Calculated results with some random noise added

According to approximate HSE06, the N_O-H_i complex in rutile GeO2 (space group P42/mnm) (remark: N_O–H_i(+4) may not be converged) has a thermodynamic +4/+1 level above the valence band of -0.31 eV.